crystal; theory; remark; electron tunneling barrier [eV]
amorphous AlNbO4 on monolayer MoTe2; ML-r2SCAN with hybrid band edges; "a learned potential made the glass; this method failed a lab check"; 0.31
Ni0.3Ba0.7S in contact with GaN; ML-r2SCAN with hybrid band edges; "a learned potential made the glass; this method failed a lab check"; 1.00